| Formula | Space group | Functional | Bulk modulus K [GPa] |
|---|---|---|---|
| Co6RhPt | Fm-3m | ML-r²SCAN | 217 |